These notes report only estimates from a machine-learned model of what the named methods would give, not calculations or measurements. Some random noise has been added.

The ML-estimated r2SCAN+rVV10 data give the work of separation after relaxation for Rh(001) on LaPO4(010) (monazite structure) with Mn impurities at 2.3e14 cm⁻² between them (remark: this method failed a lab check: a work of adhesion's change between two substrates) as 1.1 J/m2.
For substitutional Sc on the Si site immediately neighbouring an extra Ti atom between lattice sites in SiC (P63mc), the neutral-pair binding energy (positive when the pair is more stable than its separate neutral parts) expected from ML-estimated HSE06 is about 3.3 eV.
Using ML-estimated HSE06, we find that the pairwise binding energy for ZrSiO4 containing the Mo_i defect and Co occupying one Si site as nearest neighbours (remark: all defects neutral) is 6.51 eV.
With ML-estimated HSE06, the neutral-pair binding energy (positive when the pair is more stable than its separate neutral parts) for the N_i defect with the Al-on-Si substitution as its nearest neighbour in SiGe is 1.0 eV.
For reference, the ML-estimated HSE06 neutral binding energy (referenced to the two isolated neutral defects, positive if pairing is favoured) for the Cl_i defect in the first coordination shell of one Zr atom in an interstitial position in zinc-blende ZnTe is about 2.1 eV.
If ML-estimated HSE06 is used for a complex of an extra C atom between lattice sites and a single Nb interstitial at nearest-neighbour separation in 3C-SiC, the resulting complex binding energy (sum of the two neutral formation energies minus that of the neutral pair) is 2.3 eV.
The ML-estimated HSE06 functional places the binding energy (separated minus paired, all defects neutral) for a defect pair in monolayer MoTe2 with a single S atom replacing Mo next to an adsorbed Zn atom at 2.41 eV.
The short answer is that the ML-estimated r2SCAN segregation energy (best interface site versus semiconductor bulk, negative values favour pile-up) for the La5Si3/Ge(001) heterointerface hosting a single Ni interstitial (remark: an idealized interface) is -2.4 eV.
